Neural-network predictions for materials that may not exist (not calculations)

TaS$_{3}$ homobilayer by ML-r2SCAN+rVV10 (remark: this method failed a lab check) → work of separation 0.345 J/m²
bilayer TaRuSe4 by ML-r2SCAN+rVV10 (remark: this method failed a lab check) → work of separation 0.360 J/m²
MoAs$_{2}$ homobilayer by ML-r2SCAN+rVV10 (remark: this method failed a lab check) → work of separation 0.426 J/m²
CuI$_{2}$Br homobilayer by ML-r2SCAN+rVV10 (remark: this method failed a lab check) → work of separation 0.258 J/m²